Approximate values: calculated results with some random noise added.

The value we adopt for the approximate r²SCAN with HSE06 band edges p-type Schottky barrier height of MoAl5 on Ge(111) (remark: this method failed its lab check) is about 0.34 eV.
With exchange and correlation described by approximate r²SCAN with HSE06 band edges, the p-type Schottky barrier height for vanadium in contact with gallium antimonide (100) (remark: this method failed a lab check: a barrier's change between two contacts on one III–V crystal; this method failed a lab check: a barrier's change between two nitrides or other such compounds on Si or Ge) is 0.69 eV.
What does approximate r²SCAN with HSE06 band edges give for the p-type Schottky barrier height of a-Al₂O₃ with a crystalline NbW metal gate (remark: a learned potential made the glass; doubtful)? about 4.15 eV.
Question: For Nb₃Ga in contact with 4H-SiC(000-1) (remark: this method failed its lab check), what is the p-type Schottky barrier height in approximate r²SCAN with HSE06 band edges? Answer: 1.9 eV.
Using approximate r²SCAN with HSE06 band edges, we find that the p-type Schottky barrier height for molybdenum disilicide in contact with silicon(111), with Mg segregation (remark: this method failed its lab check) is about 0.5 eV.
We consider titanium aluminide in contact with InAlP₂(001) (remark: this method failed a lab check: a barrier's change between two contacts on one III–V crystal; this method failed a lab check: a barrier's change between two nitrides or other such compounds on Si or Ge), for which the approximate r²SCAN with HSE06 band edges p-type Schottky barrier height is 1.6 eV.
Note that the approximate r²SCAN with HSE06 band edges p-type Schottky barrier height for dizirconium silicide in contact with silicon(100), with Ga segregation (remark: this method failed its lab check) is 1.02 eV.
For rhombohedral yttrium oxyfluoride (0001) covered by cubic diiridium phosphide (111) (remark: this method failed a lab check: a barrier's change between two metals on one substrate), the p-type Schottky barrier height at the approximate r²SCAN+rVV10 with HSE06 band edges level of theory is 3.58 eV.
The p-type Schottky barrier height obtained with approximate r²SCAN+rVV10 with HSE06 band edges for trigonal zirconium disulfide (0001) covered by cubic YAg(111) (remark: this method failed a lab check: a barrier's change between two metals on one substrate) is about 1.7 eV.
For the p-type Schottky barrier height for a-HfO₂ with a Nb₃Zr metal gate (remark: a learned potential made the glass; doubtful), the approximate r²SCAN with HSE06 band edges value is about 4.32 eV.
Applied to tetragonal HgCdTe₂(001) [zincblende (100)] covered by tetragonal iridium oxide (110) (remark: this method failed a lab check: a barrier's change between two metals on one substrate), approximate r²SCAN+rVV10 with HSE06 band edges gives the p-type Schottky barrier height as about 0.93 eV.
Modelling an a-BO₁.₀₉N₀.₂₇ gate dielectric on gallium nitride (remark: a learned potential made the glass) with approximate r²SCAN with hybrid band edges, one finds that the valence band step from B₁O₁.₀₉N₀.₂₇ to GaN is 0.7 eV.
Going by approximate r²SCAN with HSE06 band edges, the p-type Schottky barrier height for ScPt₃ in contact with cadmium telluride (110) (remark: this method failed its lab check) should be 0.69 eV.
The value we adopt for the approximate r²SCAN+rVV10 with HSE06 band edges p-type Schottky barrier height of tetragonal copper aluminum diselenide (101) covered by tetragonal tungsten disilicide (101) (remark: this method failed a lab check: a barrier's change between two metals on one substrate) is 1.30 eV.
The short answer is that the approximate r²SCAN+rVV10 with HSE06 band edges p-type Schottky barrier height for orthorhombic HfGeTe₄(010) covered by cubic platinum(110) (remark: this method failed a lab check: a barrier's change between two metals on one substrate) is about 1.2 eV.
